compound & space group & functional & predicted band gap [eV] \\
\hline
YCd2AsSe2 & R3m & ML-r²SCAN & 1.2 \\